These calculated values have been blurred a little, so none is exact

| crystal | case | functional | remark | energy of the -2/-4 transition above the valence band top [eV] |
|---|---|---|---|---|
| monoclinic HfO2 | first-neighbour pair formed by substitutional Sr on the Hf site and Sn on the Hf sublattice | approximate HSE06 | some electrons of Sn_Hf–Sr_Hf(-4) may be the host's own | 4.56 |